Estimates from a network trained on simulations for known or invented materials (not simulated directly):

| compound | space group | theory | estimated band gap [eV] |
|---|---|---|---|
| ScMg2Au9 | P4/mmm | ML-DFT-r2SCAN | 0.00 |
| CaSbAsO6 | P-31c | ML-DFT-r2SCAN | 3.97 |